These calculated values have been blurred a little, so none is exact

The O<sub>C</sub>–As<sub>Si</sub> complex in 4H-silicon carbide was studied in approximate HSE06, where its binding energy (positive if they attract) (As_Si(+1) + O_C(+1) → As_Si–O_C(+2)) equals 0.22 eV.
Within approximate HSE06, the Sr<sub>Hf</sub>–Si<sub>Hf</sub> complex in HfO<sub>2</sub> (hafnium oxide) (Pca2<sub>1</sub>, No. 29) (remark: the host may rearrange around Si_Hf–Sr_Hf(0)) is found to have a binding energy (positive if they attract) (Si_Hf(0) + Sr_Hf(0) → Si_Hf–Sr_Hf(0)) of 2.04 eV.